Surrogate-model predictions

rhombohedral lanthanum aluminate (11-20)/barium fluoride (111) stack
functional: ML-estimated r2SCAN+rVV10
work of separation: 0.98 J/m²

Mo3Te4(10-11)/LuMg(110) stack
functional: ML-estimated r2SCAN+rVV10
work of separation: 1.91 J/m²

cubic lanthanum aluminate (100)/praseodymium aluminate (01-12) stack
functional: ML-estimated r2SCAN+rVV10
work of separation: 2.35 J/m²

scandium monoselenide (100)/V3Sb(100) stack
functional: ML-estimated r2SCAN+rVV10
work of separation: 1.78 J/m²

P-3m1 PtSe2(0001) on Pm-3m LaZn(110)
functional: ML-estimated r2SCAN+rVV10
work of separation: 1.55 J/m²

titanium(0001)/actinium(110) stack
functional: ML-estimated r2SCAN+rVV10
work of separation: 2.33 J/m²

LaMg2(110)/cubic hafnium oxide (110) stack
functional: ML-estimated r2SCAN+rVV10
remark: this method failed a lab check: work of separation
work of separation: 2.01 J/m²

NbRu(101)/RbSmS2(10-14) stack
functional: ML-estimated r2SCAN+rVV10
remark: this method failed a lab check: work of separation
work of separation: 1.7 J/m²

I41/amd YSi2(001) on P-6m2 WC(11-20)
functional: ML-estimated r2SCAN+rVV10
work of separation: 3.71 J/m²

scandium diboride (10-11)/VTc(100) stack
functional: ML-estimated r2SCAN+rVV10
work of separation: 4.65 J/m²

cubic lanthanum(111)/BaPd(010) stack
functional: ML-estimated r2SCAN+rVV10
work of separation: 1.13 J/m²

Fm-3m LaS(100) on R-3m Ba2PCl(10-14)
functional: ML-estimated r2SCAN+rVV10
remark: this method failed a lab check: work of separation
work of separation: 0.65 J/m²

lanthanum oxychloride (001)/potassium magnesium fluoride (100) stack
functional: ML-estimated r2SCAN+rVV10
work of separation: 0.42 J/m²

platinum(111)/vanadium(100) stack
functional: ML-estimated r2SCAN+rVV10
work of separation: 5.86 J/m²

yttrium oxyfluoride (0001)/sodium bismuthate (0001) stack
functional: ML-estimated r2SCAN+rVV10
work of separation: 0.26 J/m²

copper(111)/cesium peroxide (010) stack
functional: ML-estimated r2SCAN+rVV10
remark: this method failed a lab check: work of separation
work of separation: 0.64 J/m²